Machine-learning estimates for materials that may not exist:

C13H8BrN3O in P-1 | ML-r2SCAN+rVV10 | CBM effective mass 5.9 m0
CaOHF in #12 | ML-DFT-r2SCAN | CBM effective mass 0.57 m0
Ca4MgSi2N6 in Fddd | ML-DFT-r2SCAN | CBM effective mass 0.56 m0
BaAl2O4 (barium aluminate) in #1 | ML-HSE06 with spin-orbit coupling where it matters, over all directions | CBM effective mass 0.45 m0
PrCd3P3 in P63/mmc | ML-DFT-r2SCAN | CBM effective mass 0.55 m0
Sn3Ga2Sr2Se11 in #63 | ML-r2SCAN+rVV10 | CBM effective mass 0.35 m0
NiBa3C4O12 in #155 | ML-DFT-r2SCAN | CBM effective mass 10.6 m0
RuLi2Cl6 in #162 | ML-r2SCAN+rVV10 | CBM effective mass 11.5 m0
K2SeS4 in #92 | ML-r2SCAN+rVV10, without spin-orbit coupling, over all directions | CBM effective mass 0.88 m0
Zn2PoO4 in #139 | ML-DFT-r2SCAN | CBM effective mass 0.37 m0
CdRbCsSiSe4 in #29 | ML-r2SCAN+rVV10 | CBM effective mass 0.34 m0
C4H14N2O6S2Zn in C2/c | ML-r2SCAN+rVV10 | CBM effective mass 3.0 m0
EuPO2Br in #63 | ML-DFT-r2SCAN | CBM effective mass 1.05 m0
AuCu2F6 in #15 | ML-DFT-r2SCAN | CBM effective mass 8.7 m0
Al2CaBa2As4 in #2 | ML-r2SCAN+rVV10 | CBM effective mass 0.43 m0
BaIrTeO6 in P312 | ML-DFT-r2SCAN | CBM effective mass 10.0 m0
CaBiMgO2(AsO4) in Pnma | ML-DFT-r2SCAN | CBM effective mass 1.09 m0
C13H13N3O6 in #173 | ML-r2SCAN+rVV10 | CBM effective mass 10.2 m0
V3NbCs5IO15 in #9 | ML-DFT-r2SCAN | CBM effective mass 10.0 m0
AgIrRb2H6 in #39 | ML-DFT-r2SCAN | CBM effective mass 0.85 m0
C2H14Mn2N2O10P2 in #1 | ML-r2SCAN+U+rVV10 | CBM effective mass 0.65 m0
In12Ca2Sr2RaBaO24 in #174 | ML-DFT-r2SCAN | CBM effective mass 0.29 m0
Zn6CF16 in #217 | ML-DFT-r2SCAN | CBM effective mass 0.57 m0
LiAs3O8 in P2/c | ML-r2SCAN+rVV10 | CBM effective mass 0.39 m0
HgCuTl2Cl6 in #12 | ML-r2SCAN+U+rVV10 | CBM effective mass 10.3 m0
AgCoRb2H6 in #164 | ML-DFT-r2SCAN | CBM effective mass 1.10 m0
RbUTe2Cl in P21/m | ML-r2SCAN+rVV10 | CBM effective mass 8.7 m0
Mn2Na4O5 in #70 | ML-r2SCAN+U | CBM effective mass 2.70 m0
SrSiAs2 in #164 | ML-HSE06 with spin-orbit coupling where it matters, over all directions | CBM effective mass 0.31 m0
In6CrBe6Si3N16 in #1 | ML-DFT-r2SCAN | CBM effective mass 2.9 m0
C13H10N2O6 in #2 | ML-DFT-r2SCAN | CBM effective mass 7.5 m0
Cd7GeBi7O15F9 in #2 | ML-r2SCAN+rVV10 | CBM effective mass 0.87 m0